Approximate values from a learned model for real and hypothetical materials:

Calculations on Ag on S's site in CdBeS2 (I-42d) with ML-r²SCAN+rVV10, against HSE06's band edges yield a deepest defect energy level (above the VBM or below the CBM, whichever is closer) of 1.0 eV.

Calculations on interstitial H in AlN (P63mc) with ML-r²SCAN, against HSE06's band edges yield a deepest defect energy level (above the VBM or below the CBM, whichever is closer) of 2.5 eV.

Calculations on the oxygen vacancy in orthorhombic La₂TiO₅ with ML-r²SCAN, against HSE06's band edges yield a deepest defect energy level (above the VBM or below the CBM, whichever is closer) of 1.6 eV.

Calculations on a hydrogen interstitial defect in Ca₄As₂Te (P6₃/mmc, hexagonal) with ML-r²SCAN, against HSE06's band edges yield a deepest defect energy level (above the VBM or below the CBM, whichever is closer) of 0.49 eV.

Calculations on strontium on the indium site in ordered In₀.₂₅Al₀.₇₅N (Cm, monoclinic) with ML-r²SCAN, against HSE06's band edges yield a deepest defect energy level (above the VBM or below the CBM, whichever is closer) of 1.4 eV.

With ML-r²SCAN, against HSE06's band edges, we obtain for a sulfur interstitial defect in β-Mg₂Si a deepest defect energy level (above the VBM or below the CBM, whichever is closer) of 0.14 eV.

Calculations on a selenium interstitial defect in strontium zinc niobium oxide Sr₅ZnNb₃₆O₉₆ (Pm, monoclinic) with ML-r²SCAN, against HSE06's band edges yield a deepest defect energy level (above the VBM or below the CBM, whichever is closer) of 1.7 eV.

Calculations on Ti on Te's site in TeO2 (Pca21) with ML-r²SCAN, against HSE06's band edges yield a deepest defect energy level (above the VBM or below the CBM, whichever is closer) of 1.1 eV.

With ML-r²SCAN+rVV10, against HSE06's band edges, we obtain for a hydrogen interstitial defect in tin platinum iodide SnPtI₆ (C2/c, monoclinic) a deepest defect energy level (above the VBM or below the CBM, whichever is closer) of 0.7 eV.

Calculations on an oxygen interstitial defect in Ca₃Ge₂S₇ (P2₁/c, monoclinic) with ML-r²SCAN, against HSE06's band edges yield a deepest defect energy level (above the VBM or below the CBM, whichever is closer) of 1.2 eV.

Calculations on a hydrogen interstitial defect in bismuth tantalum oxide Bi₇Ta₃O₁₈ (P1, triclinic) with ML-r²SCAN, against HSE06's band edges yield a deepest defect energy level (above the VBM or below the CBM, whichever is closer) of 0.6 eV.

Calculations on interstitial S in InSiAs (Imm2) with ML-r²SCAN+rVV10, against HSE06's band edges yield a deepest defect energy level (above the VBM or below the CBM, whichever is closer) of 0.31 eV.

Calculations on P on Se's site in Cu2MgSiSe3S (Cm) with ML-r²SCAN, against HSE06's band edges yield a deepest defect energy level (above the VBM or below the CBM, whichever is closer) of 0.8 eV.

With ML-r²SCAN, against HSE06's band edges, we obtain for interstitial H in Sn3GeO8 (Immm) a deepest defect energy level (above the VBM or below the CBM, whichever is closer) of 0.21 eV.

With ML-r²SCAN+rVV10, against HSE06's band edges, we obtain for a hydrogen interstitial defect in Cs₇Rb₄In₄Bi₇As₂ (C2/m, monoclinic) a deepest defect energy level (above the VBM or below the CBM, whichever is closer) of 0.24 eV.

Calculations on tellurium on the iodine site in cesium iodide CsI (Pm3̄m, cubic) with ML-r²SCAN+rVV10, against HSE06's band edges yield a deepest defect energy level (above the VBM or below the CBM, whichever is closer) of 2.0 eV.

With ML-r²SCAN, against HSE06's band edges, we obtain for a titanium interstitial defect in strontium magnesium oxide SrMg₂O₃ (Immm, orthorhombic) a deepest defect energy level (above the VBM or below the CBM, whichever is closer) of 1.9 eV.

Calculations on a silver interstitial defect in ordered In₁.₅Ga₀.₅O₃ (Ia3̄, cubic) with ML-r²SCAN, against HSE06's band edges yield a deepest defect energy level (above the VBM or below the CBM, whichever is closer) of 0.8 eV.

With ML-r²SCAN, against HSE06's band edges, we obtain for nitrogen on the oxygen site in cadmium gallium oxide CdGa₂O₄ (C2, monoclinic) a deepest defect energy level (above the VBM or below the CBM, whichever is closer) of 1.4 eV.

With ML-r²SCAN+rVV10, against HSE06's band edges, we obtain for arsenic on the bismuth site in bismuth selenide Bi₂Se₃ (Pnma, orthorhombic) a deepest defect energy level (above the VBM or below the CBM, whichever is closer) of 0.47 eV.

With ML-r²SCAN, against HSE06's band edges, we obtain for a potassium interstitial defect in HfBe₃GeTe₆ (F4̄3m, cubic) a deepest defect energy level (above the VBM or below the CBM, whichever is closer) of 0.25 eV.

With ML-r²SCAN+rVV10, against HSE06's band edges, we obtain for an iron interstitial defect in Cu₂CdGeTeSe₃ (Cm, monoclinic) a deepest defect energy level (above the VBM or below the CBM, whichever is closer) of 0.23 eV.

With ML-r²SCAN, against HSE06's band edges, we obtain for interstitial tellurium in Sr₂NiTeO₆ (P1̄, triclinic) a deepest defect energy level (above the VBM or below the CBM, whichever is closer) of 1.8 eV.

With ML-r²SCAN, against HSE06's band edges, we obtain for an iron interstitial defect in potassium barium selenide K₂BaSe₂ (P3̄m1, trigonal) a deepest defect energy level (above the VBM or below the CBM, whichever is closer) of 1.1 eV.

Calculations on silver on the magnesium site in ordered Mg₀.₇₅Zn₀.₂₅Te (Pmn2₁, orthorhombic) with ML-r²SCAN, against HSE06's band edges yield a deepest defect energy level (above the VBM or below the CBM, whichever is closer) of 0.7 eV.

Calculations on a carbon interstitial defect in bismuth gallium oxide Bi₃Ga₅O₁₂ (Ia3̄d, cubic) with ML-r²SCAN, against HSE06's band edges yield a deepest defect energy level (above the VBM or below the CBM, whichever is closer) of 2.0 eV.

Calculations on interstitial H in YBi3O6 (R-3) with ML-r²SCAN, against HSE06's band edges yield a deepest defect energy level (above the VBM or below the CBM, whichever is closer) of 1.0 eV.

Calculations on an oxygen interstitial defect in magnesium aluminum nitride Mg₃Al₂N₄ (C2/c, monoclinic) with ML-r²SCAN, against HSE06's band edges yield a deepest defect energy level (above the VBM or below the CBM, whichever is closer) of 1.4 eV.

Calculations on titanium on the bismuth site in ordered Bi₂Se₁.₅S₁.₅ (Pmc2₁, orthorhombic) with ML-r²SCAN+rVV10, against HSE06's band edges yield a deepest defect energy level (above the VBM or below the CBM, whichever is closer) of 0.6 eV.

With ML-r²SCAN+rVV10, against HSE06's band edges, we obtain for bismuth on the tellurium site in ordered Cd₀.₅Zn₀.₅Te₀.₂₅Se₀.₇₅ (C2, monoclinic) a deepest defect energy level (above the VBM or below the CBM, whichever is closer) of 0.8 eV.

With ML-r²SCAN, against HSE06's band edges, we obtain for arsenic on the oxygen site in ordered In₁.₅Al₀.₅O₃ (Cmc2₁, orthorhombic) a deepest defect energy level (above the VBM or below the CBM, whichever is closer) of 1.2 eV.

With ML-r²SCAN, against HSE06's band edges, we obtain for a phosphorus interstitial defect in scandium silicide ScSi₆₄ (R3̄m, rhombohedral) a deepest defect energy level (above the VBM or below the CBM, whichever is closer) of 0.29 eV.